# Properties predicted by machine learning for real and hypothetical materials (not first-principles results)

an ML model of the study of adsorption in HSE06 (starting from r2SCAN+rVV10's structures) gives the (150) face of niobium palladium selenide (Nb2PdSe6) (Cmc21, #36) a H adsorption energy (HSE06) of 0.01 eV. ML-RPBE gives the (02-21) face of lithium magnesium boride (LiMgB3) (R-3m, #166) a N adsorption energy (RPBE) of -0.95 eV. an ML model of the study of adsorption in HSE06 (starting from r2SCAN's structures) gives the (110) face of Zr-Rh-Ir compound Zr4RhIr (Pm, #6) a H adsorption energy (HSE06) of -1.15 eV. ML-r2SCAN gives the (101) face of Zr3Ti4GeO16 (Pmm2, #25) an E_ad of S using r²SCAN of 0.65 eV.